Rough figures, taken from calculations and perturbed at random

Formula & Case & Method & Remark & Result \\
\hline
monoclinic ZrO$_{2}$ & chlorine–oxygen defect pair (Cl$_{O}$–O$_{i}$) & approximate HSE06 hybrid DFT & Cl_O–O_i(0) has rearranged away from the named sites & E$_{bind}$ (neutral pair from neutral constituents, energy released on pairing) 2.43 eV \\
3C-SiC & phosphorus–vacancy defect pair (P$_{Si}$–V$_{Si}$) & approximate HSE06 hybrid DFT & P_Si–v_Si can rearrange into a lower defect; v_Si can rearrange into a lower defect & E$_{bind}$ (P$_{Si}$[+] + V$_{Si}$[-] → (P$_{Si}$-V$_{Si}$)[0], energy released on pairing) 0.67 eV \\